Estimates for ideal, clean interfaces

compound, method, W_sep [J/m²]
CoGa(110)/YbPd(110) interface, ML-estimated r2SCAN+rVV10, 2.44
Pm-3m YbHg(110) on Im-3m Cr(100), ML-estimated r2SCAN+rVV10, 1.92